# Predictions of a model fitted to DFT for possibly hypothetical materials (not calculations)

Formula, Method, Remark, Hole barrier from the first layer into the second [eV]
junction between La0.5Y0.5Al0.5In0.5O3 and NaSbO3 (substrate: LSAT(001)), an ML model of a dielectric-dependent hybrid + SOC, this method failed a lab check, 0.73
junction between KTa0.5Sb0.5O3 and KTaO3 (substrate: PbSnO3(001)), an ML model of a dielectric-dependent hybrid + SOC, this method failed a lab check, -0.30
Y0.5Bi0.5LuO3/BiInO3 on K0.5Na0.5TaO3(001), an ML model of a dielectric-dependent hybrid + SOC, this method failed a lab check, 0.29
junction between Sr0.5Ca0.5SnO3 and Y0.5Bi0.5ScO3 (substrate: CaZr0.75Ti0.25O3(001)), an ML model of a dielectric-dependent hybrid + SOC, this method failed a lab check, -1.79
junction between NaSbO3 and BaSnO3 (substrate: LaAl0.5Ga0.5O3(001)), an ML model of a dielectric-dependent hybrid + SOC, this method failed a lab check, -0.42
junction between β-(Al0.375Ga0.625)2O3 and β-Al1.25In0.5Ga0.25O3 (substrate: β-Lu2O3(−201)), an ML model of a dielectric-dependent hybrid + SOC, this method failed a lab check, 0.02
junction between β-Al0.25In0.25Ga1.5O3 and β-(Al0.625Ga0.375)2O3 (substrate: β-AlGaO3(001)), an ML model of a dielectric-dependent hybrid + SOC, this method failed a lab check, 0.28
SrTiO3/K0.5Na0.5NbO3 on PbZr0.25Sn0.75O3(001), an ML model of a dielectric-dependent hybrid + SOC, this method failed a lab check, 0.15